Estimates for ideal, clean interfaces

| Crystal | Method | Work per unit area to separate the interface into two free surfaces [J m⁻²] |
|---|---|---|
| hexagonal Pt₂Ge (101̄0) on cubic RhSi (110) | surrogate r2SCAN+rVV10 | 3.07 |
| P63/mmc Zr(0001) on Pm-3n Mo3Si(110) | surrogate r2SCAN+rVV10 | 4.36 |
| cubic Ge (100) on tetragonal La₂O₂Te (101) | surrogate r2SCAN+rVV10 | 0.72 |
| hexagonal Al₅C₃N (0001) on cubic ZnTe (110) | surrogate r2SCAN+rVV10 | 0.29 |